# ML estimates for real and hypothetical materials (not first-principles results)

At the ML-r2SCAN+rVV10 level, tetragonal CsAuCl3 (001) deposited on cubic Si (111) (remark: this method failed a lab check) shows a W_sep of 1.1 J m⁻².
According to ML-r2SCAN+rVV10, hexagonal Zr (10-11) deposited on TiO2 (110) [P42/mnm], fit 2 (remark: this method failed a lab check) has a W_sep of 3.2 J m⁻².
At the ML-r2SCAN+rVV10 level, cubic TiIr3 (100) deposited on cubic BAs (110) (remark: this method failed a lab check) shows a W_sep of 3.7 J m⁻².
According to ML-r2SCAN+rVV10, cubic ThN (100) deposited on tetragonal WO3 (001) (remark: this method failed a lab check) has a W_sep of 2.8 J m⁻².
According to ML-r2SCAN+rVV10, cubic Pt (100) deposited on monoclinic Bi2In4S9 (100), fit 2 (remark: this method failed a lab check) has a W_sep of 1.9 J m⁻².
At the ML-r2SCAN+rVV10 level, Pnnm NiSb2(101) on I41/a ZrGeO4(103), fit 3 (remark: this method failed a lab check) shows a W_sep of 1.1 J m⁻².
At the ML-r2SCAN+rVV10 level, cubic La (111) deposited on cubic ThNiSn (100) (remark: this method failed a lab check) shows a W_sep of 2.2 J m⁻².
According to ML-r2SCAN+rVV10, P41212 SiO2(101) on R-3c AlF3(01-12), fit 4 (remark: this method failed a lab check) has a W_sep of 2.2 J m⁻².
According to ML-r2SCAN+rVV10, orthorhombic BaAg2 (112) deposited on hexagonal Zr2N2S (0001) (remark: this method failed a lab check) has a W_sep of 1.1 J m⁻².
At the ML-r2SCAN+rVV10 level, tetragonal BaO2 (110) deposited on rhombohedral CuRhO2 (01-12) (remark: this method failed a lab check) shows a W_sep of 1.0 J m⁻².
At the ML-r2SCAN+rVV10 level, orthorhombic CaNb2O4 (010) deposited on cubic YN (100), fit 2 (remark: this method failed a lab check) shows a W_sep of 1.1 J m⁻².
According to ML-r2SCAN+rVV10, tetragonal Ba2SnO4 (001) deposited on orthorhombic Bi2TeO5 (100) (remark: this method failed a lab check) has a W_sep of 0.7 J m⁻².
At the ML-r2SCAN+rVV10 level, cubic PrMg2 (100) deposited on cubic Cs2PtCl6 (110), fit 2 (remark: this method failed a lab check) shows a W_sep of 1.9 J m⁻².
At the ML-r2SCAN+rVV10 level, P63mc GaN(0001)A on I4/mcm RbN3(112), fit 4 (remark: this method failed a lab check) shows a W_sep of 1.0 J m⁻².
At the ML-r2SCAN+rVV10 level, rhombohedral PdCoO2 (01-12) deposited on hexagonal LiPd (10-10) (remark: this method failed a lab check) shows a W_sep of 2.4 J m⁻².
According to ML-r2SCAN+rVV10, P-62m TaN(10-10) on P41212 TeO2(110), fit 3 (remark: this method failed a lab check) has a W_sep of 3.5 J m⁻².
According to ML-r2SCAN+rVV10, cubic Rh (111) deposited on tetragonal Cu2CdSnTe4 (001) (remark: this method failed a lab check) has a W_sep of 2.0 J m⁻².
According to ML-r2SCAN+rVV10, rhombohedral Al2O3 (01-12) deposited on tetragonal InGaAs2 (100) [zincblende (110)], fit 2 (remark: this method failed a lab check) has a W_sep of 0.6 J m⁻².
At the ML-r2SCAN+rVV10 level, tetragonal KAlF4 (001) deposited on hexagonal WSe2 (0001) (remark: this method failed a lab check) shows a W_sep of 0.2 J m⁻².
At the ML-r2SCAN+rVV10 level, P4/nmm SnO(001) on R-3c InF3(10-14) (remark: this method failed a lab check) shows a W_sep of 0.7 J m⁻².
According to ML-r2SCAN+rVV10, tetragonal MoSi2 (001) deposited on orthorhombic Bi2Al4O9 (100), fit 2 (remark: this method failed a lab check) has a W_sep of 0.3 J m⁻².
At the ML-r2SCAN+rVV10 level, Pnma ZrGe(010) on I41/amd TiO2(101) (remark: this method failed a lab check) shows a W_sep of 1.5 J m⁻².
At the ML-r2SCAN+rVV10 level, tetragonal Sr3Ti2O7 (001) deposited on hexagonal SrAg5 (0001) (remark: this method failed a lab check) shows a W_sep of 0.9 J m⁻².
At the ML-r2SCAN+rVV10 level, Pbcn Rh2O3(001) on Pnma AlO2H(100) (remark: this method failed a lab check) shows a W_sep of 1.2 J m⁻².